Estimates only: a machine-learned model predicted what each named method would give, and no value below is a calculation or measurement. Some random noise has been added.

According to ML-predicted HSE06, the sequential binding energy (energy with which the preformed neutral cluster holds one further neutral interstitial) for an extra H atom between lattice sites attached to a vacancy whose nearest neighbours include three Si in Ge (Fd-3m) equals 2.09 eV.
Within the ML-predicted HSE06 approximation, the pairwise binding energy for a complex of one Cd atom in place of a host Ge atom and a substitutional O atom at nearest-neighbour separation in Ge (remark: all defects neutral) takes the value 1.6 eV.
Evaluating the neutral binding energy (referenced to the two isolated neutral defects, positive if pairing is favoured) for germanium with substitutional C on the Ge site sitting right next to W occupying one Ge site with ML-predicted HSE06 gives 1.3 eV.
Entry for substitutional Be on the Ge site and substitutional Li on neighbouring sites in Ge (Fd-3m): ML-predicted HSE06 binding energy (drop in energy from two distant neutral defects to one neutral pair) = about 1.1 eV.
The value we adopt for the ML-predicted HSE06 incremental interstitial binding energy of interstitial Ag held at the Te3V complex in Ge (remark: all defects neutral) is 2.1 eV.
